Estimated by a model fitted to DFT

Fm-3m Tl2PtCl6(111) deposited on I4_1/amd YPO4(100) was studied in ML-estimated r2SCAN+rVV10, where its work of separation equals 0.6 J/m^2. P4/mmm FePt(100) on Pmn21 TaIrTe4(001) was studied in ML-estimated r2SCAN+rVV10, where its work of separation equals 1.6 J/m^2. Co<sub>2</sub>FeAl(110)/SrMg(100) was studied in ML-estimated r2SCAN+rVV10, where its work of separation equals 2.2 J/m^2. Nb<sub>3</sub>B<sub>2</sub>(111)/Pt(100) was studied in ML-estimated r2SCAN+rVV10, where its work of separation equals 5.7 J/m^2. Within ML-estimated r2SCAN+rVV10, fcc Co(110)/MnPt(110) is found to have a work of separation of 4 J/m^2. Within ML-estimated r2SCAN+rVV10, InS(010)/LaCuOS(102) is found to have a work of separation of 0.7 J/m^2. Mo<sub>3</sub>B<sub>2</sub>(110)/PtCoO<sub>2</sub>(01-12) was studied in ML-estimated r2SCAN+rVV10, where its work of separation equals 3.9 J/m^2. Within ML-estimated r2SCAN+rVV10, Ti<sub>8</sub>Se<sub>3</sub>(001)/SrCN<sub>2</sub>(01-12) (remark: this method failed a lab check: work of separation) is found to have a work of separation of 1.1 J/m^2.